A fitted model's guesses for real and hypothetical materials (not simulated directly).

amorphous Y53Si43Ti4 oxide | an ML model of a learned potential | density: 3.99 g/cm3
Si5H6TmCl4N [Cc] | ML-r2SCAN and r2SCAN+rVV10 | ε_∞: 3.44
a-Nb2O5–SiO2–La2O3 (39.3 mol% Nb2O5, 51.9 mol% SiO2, 8.9 mol% La2O3) | ML-r2SCAN with HSE06's shift (remark: a learned potential made the glass; this method failed a lab check) | estimated Tauc optical gap: 4.46 eV
a-SiO2–B2O3–Y2O3 (60.1 mol% SiO2, 21 mol% B2O3, 18.9 mol% Y2O3) | ML-r2SCAN+rVV10 (remark: a learned potential made the glass) | density: 3.14 g/cm3
Mg3Al gate electrode on a-SiO2 | ML-r²SCAN (remark: a learned potential made the glass; this method failed a lab check) | effective metal work function: 3.40 eV
zinc indium gallium nitride Zn6InGa5N7 [R3m], (11-20) face | ML-RPBE | E_ads of CH3 (RPBE): 0.32 eV
lead gadolinium zirconium oxide PbGd2ZrO7 [Imma] | ML-r²SCAN | formation enthalpy: -3.03 eV/atom
LiGaHf2Si5As2 [P31m] | ML-r2SCAN+rVV10 | modulus of rigidity (G): 45.3 GPa